Approximate values: calculated results with some random noise added.

The E(solute at interface) − E(solute in bulk Si<sub>0.5</sub>Ge<sub>0.5</sub>) that approximate hybrid DFT (HSE06) assigns to substitutional Pb on Ge or Si sites at the Si<sub>0.5</sub>Ge<sub>0.5</sub>/Ge(001) interface (1.55×10¹⁴ per cm²) (remark: the alloy is an ordered stand-in) is -0.10 eV.
At the approximate hybrid DFT (HSE06) level, the metastable trap depth E<sub>c</sub> − E<sub>t</sub> (1+/0) for C<sub>N</sub>-Al<sub>Si</sub> in sinoite (Si<sub>2</sub>N<sub>2</sub>O) is about 5.47 eV.
Based on approximate hybrid DFT (HSE06), the E(solute at interface) − E(solute in bulk In<sub>0.5</sub>Ga<sub>0.5</sub>P) for Sb in place of As or P at the interface of In0.5Ga0.5P on GaAs(001) (1.56×10¹⁴ per cm²) is estimated at -0.09 eV.
Our approximate r2SCAN with HSE06 band edges estimate of the hole injection barrier for crystalline MoTaN<sub>2</sub>/amorphous Al<sub>2</sub>O<sub>3</sub> (remark: a learned potential made the glass; doubtful) is about 2.78 eV.
Approximate hybrid DFT (HSE06) predicts the pair binding energy (energy released on pairing) for Si<sub>La</sub><sup>1+</sup> + V<sub>O</sub><sup>1+</sup> → (Si<sub>La</sub>-V<sub>O</sub>)<sup>2+</sup> for Si on La's site next to a vacancy of O in hexagonal La2O3 (P-3m1) to be 0.06 eV.
Within the approximate r2SCAN+rVV10 with HSE06 band edges approximation, the hole injection barrier for Cu<sub>6</sub>Sn<sub>5</sub>(001) [C2/c] on SiS<sub>2</sub>(110) [Ibam] (remark: this method failed a lab check: a barrier's change between two metals on one substrate) takes the value 3.1 eV.
In the case of a Σ27(115) grain boundary in Ir with P at interstitial site 1 and H at interstitial site 3, the segregation energy normalised per defect from approximate LDA (Quantum ESPRESSO, on a learned potential's structure) is -2.0 eV.
The approximate hybrid DFT (HSE06) data give the metastable trap depth E<sub>c</sub> − E<sub>t</sub> (2-/3-) for Ge<sub>La</sub>-Al<sub>La</sub> in A-La<sub>2</sub>O<sub>3</sub> as 2.15 eV.
Method: approximate DFT (r2SCAN); property: trap level E<sub>t</sub> − E<sub>v</sub> (3+/2+); structure: C on O's site next to Hf on Si's site in alpha-quartz SiO2 (P3221) (remark: C_O–Hf_Si(+3) has rearranged away from the named sites; C_O–Hf_Si(+3) may not be converged; C_O–Hf_Si(+2) may not be converged; the host may rearrange around C_O–Hf_Si(+2); the host may rearrange around C_O–Hf_Si(+3)); value: -0.06 eV.
This section concerns Cd in Co at 700 K, whose grain-boundary segregation free energy ΔG<sub>seg</sub> in approximate DFT (r2SCAN) is about -0.9 eV.
In the approximate r2SCAN with HSE06 band edges description of Cu3Se2 on Ge(110) (remark: this method failed its lab check), the hole injection barrier is about 0.0 eV.
